Estimates for ideal, clean interfaces

At the surrogate r²SCAN+rVV10 level, ZrSi2(001) on top of YB12(110) shows a work of interfacial separation of 3 J/m2.